Estimates, from a fitted model

For each compound: ML-estimated elastic modulus E [GPa]; ML-estimated formation enthalpy [eV/atom]; ML-estimated thermal conductivity [W/mK]
Na₂V₃H₂₇As₈ is 27 -0.06 2.10
Ca3Al2Sn3 is 66 -0.53 2.41
ordered Nb₀.₅Ta₀.₅AsO₄ is 110 -2.25 1.72
Tb₅Al₄Ir₂ is 110 -0.75 7.1
Zn₃CuS₄ is 80 -0.86 6.8
TiIr₇O₁₆ is 250 -1.13 47.3
Ti₀.₀₄V₀.₉₆Hf is 90 -0.06 12.6
HfRuSb is 150 -0.67 10.4